Values estimated by a neural network for possibly hypothetical materials (not simulated directly).

ML-HSE06 + SOC run on Ga₀.₆₂₅In₀.₃₇₅As–Al₀.₄₃₇₅In₀.₅₆₂₅P heterointerface, (001) orientation, at the in-plane lattice constant of GaP (remark: this method failed a lab check) finished: hole barrier from the first layer into the second = 0.89 eV
ML-r2SCAN meta-GGA run on Co in Pt at 500 K finished: free energy of segregation to grain boundaries = 0.04 eV
ML-r2SCAN meta-GGA run on LaBP4 in P21/m finished: electronic permittivity = 11.6
ML-r2SCAN meta-GGA run on CaTi(PO₄)₂ in #15 finished: hole mass = 4.3 m_e
ML-r2SCAN meta-GGA run on ScPd on CdSe(0001) finished: interface energy = -0.69 J/m²
ML-r²SCAN+rVV10 with HSE06 band edges run on Mo(110) on Y2Si2O7(110) (thortveitite structure) finished: electron barrier = 1.94 eV
ML-r2SCAN meta-GGA run on amorphous Fe56Cr35Ti9 (remark: a learned potential made the glass) finished: formation energy = 0.26 eV/atom
ML-r2SCAN meta-GGA run on Mg₂MoO₅(110) in #63 finished: ionization potential = 6.84 eV
ML-r2SCAN meta-GGA run on B₂O₃–In₂O₃–SiO₂ glass (58.8 mol% B₂O₃, 16.7 mol% In₂O₃, 24.6 mol% SiO₂) (remark: a learned potential made the glass) finished: static dielectric constant = 5.75
ML-G0W0 with spin-orbit coupling run on Mg2TiCN4 in Cm finished: estimated band gap = 2.77 eV
ML-r²SCAN with HSE06 band edges run on Sr2CaO3 in P-3m1, Ga on Ca's site (remark: further charges may be stable) finished: transition level above valence band (+1/0) = 3.78 eV
ML-r²SCAN+rVV10 run on Pna21 ZnSiN2(010) on P63/mmc WSe2(0001), fit 2 (remark: this method failed a lab check) finished: work of separation = 0.38 J/m²
ML-r²SCAN with HSE06's shift run on amorphous Al60C33B7 oxide (remark: a learned potential made the glass; this method failed a lab check) finished: estimated Tauc gap = 6.11 eV
ML-HSE06 hybrid DFT run on BaLu4CdAs2O13 in Pmm2, (110) surface, from the bulk band edges finished: ionization potential = 6.66 eV
ML-HSE06 + SOC run on InAs/GaAs0.5625Sb0.4375 on InP(001) (remark: this method failed a lab check) finished: electron barrier from the first layer into the second = 0.58 eV
ML-r2SCAN meta-GGA run on WRu₄Al₃ in #139 finished: bulk modulus = 251 GPa
ML-r2SCAN meta-GGA run on NbIr3 on Ge(111) finished: interface energy = 1.07 J/m²
ML-HSE06 hybrid DFT run on Pd3PtS8 in R-3m finished: estimated band gap = 0.98 eV
ML-r²SCAN+rVV10 with HSE06 band edges run on Tl(0001)/Al₂O₃(112̄0) (corundum structure) finished: electron barrier = 2.53 eV
ML-r2SCAN meta-GGA run on Ba₃PdGe₂(102) in #62 finished: work function = 2.31 eV
ML-r²SCAN+rVV10 run on Nb₂O₅–MgO–GeO₂–Al₂O₃ glass (32 mol% Nb₂O₅, 46.7 mol% MgO, 20 mol% GeO₂, 1.3 mol% Al₂O₃) (remark: a learned potential made the glass) finished: density = 4.28 g/cm³
ML-r2SCAN meta-GGA run on YBiWO₆ in #163 finished: hole mass = 0.56 m_e
ML-r2SCAN meta-GGA run on amorphous SiO₂/HfO₂ with a dipole layer of Sm oxide (3.6×10¹⁴ cations/cm²) (remark: a learned potential made the glass; this method failed a lab check; the HfO2 is largely crystalline) finished: threshold shift = -0.492 V
ML-HSE06 + SOC run on GaAs/Zn0.6875Mg0.3125Se on Zn0.6875Mg0.3125Se(001) (remark: this method failed a lab check) finished: electron barrier from the first layer into the second = 0.25 eV